Predictions of a model fitted to DFT for real and hypothetical materials (not simulated directly):

Calculations on OsBr3F (Pmma) with ML-HSE06 yield a predicted least direct gap of 1.67 eV. Calculations on SrZnGe2O6 (C2/c) with ML-r²SCAN yield an elastic constant (C44) of 51.5 GPa.